We used a machine-learned model to estimate what the named method would give for every value below; these are not calculations or measurements. Some random noise has been added.

Estimated segregation energy (best interface site versus semiconductor bulk, negative values favour pile-up) for substitutional Ga on the Si site at the Fe3Si/Si(111) interface (remark: an idealized interface) (surrogate r2SCAN): -0.9 eV.
The value we adopt for the surrogate r2SCAN best-site segregation energy (interface minus semiconductor interior) of S at an interstitial site sitting between the Al film and the Si(110) surface (remark: an idealized interface) is -3.9 eV.
Entry for the Cu(111)/rock salt-type TiN(001) interface with B at a dose of 7.0e14 cm^-2 (remark: this method has passed no lab check, and failed one on pairs that react): surrogate r2SCAN+rVV10 work of separation after relaxation = 3.13 J/m2.
Surrogate HSE06 complex binding energy (sum of the two neutral formation energies minus that of the neutral pair) for Au occupying one Ge site and the Sn-on-Ge substitution in adjacent positions in the SiGe, ordered as zinc blende (the real alloy is random) lattice: -0.14 eV.
Entry for the Be_Si substitutional defect in the interfacial region of Sb (arsenic type)/Si(001) (remark: an idealized interface): surrogate r2SCAN segregation energy per atom (most stable interface position minus a position inside the semiconductor) = about -1.3 eV.
Within surrogate HSE06, the association energy (energy released on pairing, with all species neutral) for a defect pair in bixbyite Y2O3 with one As atom in place of a host O atom next to one P atom in place of a host O atom comes to 2.2 eV.
The value we adopt for the surrogate r2SCAN+rVV10 work of separation (relaxed separated slabs minus the joined interface, per unit area, with the impurity on its preferred side) of the Al(111)-on-AlF3(01-12) (rhombohedral trifluoride structure) interface carrying Si at 4.9 atoms per nm² (remark: this method failed a lab check: a work of adhesion's change between two substrates) is 0.7 J/m².
The surrogate HSE06 prediction for the pair dissociation energy (energy needed to split the neutral pair into isolated neutral defects) of CeO2 containing an interstitial W atom and a single Ce vacancy as nearest neighbours is 8.1 eV.
For the nearest-neighbour pair of interstitial Pd and a single Li interstitial in zinc-blende AlAs, we find the surrogate HSE06 neutral-pair binding energy (positive when the pair is more stable than its separate neutral parts) to be 0.81 eV.
Density functional theory with surrogate HSE06 puts the defect binding energy (pair and separate parts all uncharged, positive means bound) for the 1NN complex of one Cl atom in place of a host Ge atom with Hf on the Ge sublattice in Ge (Fd-3m) at 2.33 eV.
The surrogate r2SCAN data give the relaxed separation work (lower of the values for leaving the impurity on the film or on the substrate) for the Ag(001)-on-Sr-ended orthorhombic perovskite-type SrHfO3(010) interface carrying 1/4 ML of C (remark: not checked against measurements) as 0.0 J/m2.
For the nearest-neighbour pair of a vacancy and an extra Mo atom between lattice sites in Si, we find the surrogate HSE06 neutral complex binding energy to be 2.7 eV.
If surrogate HSE06 is used for a dopant-vacancy complex of composition C3NV in germanium, the resulting total neutral-cluster binding energy is 2.72 eV.
Here the interfacial segregation energy for the Bi_Si substitutional defect at the interface between BaGe (relaxed from COD 2311050) and Si(001) (remark: an idealized interface) is given by surrogate r2SCAN as -1.5 eV.
The surrogate HSE06 prediction for the complex binding energy (sum of the two neutral formation energies minus that of the neutral pair) of the N interstitial in the first coordination shell of one Ru atom in place of a host La atom in La2O3 is about 2.5 eV.
